Output of a DFT surrogate for materials that may not exist (not first-principles results).

## YSbSe₄ (space group Pnma, orthorhombic)
ML-r2SCAN+rVV10 results
hole mass: 0.88 m_e

## NbFr₂IBr₅ (space group I4mm, tetragonal)
ML-r2SCAN+rVV10 results
hole mass: 7.3 m_e

## PoTeO₄ (space group P1, triclinic), carriers: holes
ML-HSE06 with spin-orbit coupling where it matters, averaged at 300 K, over all directions results
mean hole mass in HSE06: 1.95 mₑ

## Rb₄O₃H₃I (space group P2₁/m, monoclinic)
ML-r2SCAN meta-GGA results
hole mass: 13.7 m_e

## CsRbHg₆Te₃PdI₁₀ (space group Pmmm, orthorhombic)
ML-r2SCAN+rVV10 results
hole mass: 1.32 m_e

## Bi₃AsO₇ (space group P1̄, triclinic)
ML-r2SCAN meta-GGA results
hole mass: 2.83 m_e

## ReH7C2O5 (space group P-1)
ML-r2SCAN+rVV10 results
hole mass: 18.7 m_e

## Ba24VMo7O48 (space group P1)
ML-r2SCAN meta-GGA results
hole mass: 14.1 m_e

## Sr₆TeSe₂S₃ (space group C2/m, monoclinic)
ML-r2SCAN+rVV10 results
hole mass: 0.77 m_e

## Ag₂Ba₂B₁₀O₁₉H₂ (space group C2, monoclinic)
ML-r2SCAN meta-GGA results
hole mass: 14.9 m_e

## AuNaP₂ (space group C2/c, monoclinic)
ML-r2SCAN meta-GGA results
hole mass: 0.37 m_e

## LaAlPb2Br10 (space group Fddd)
ML-r2SCAN meta-GGA results
hole mass: 2.80 m_e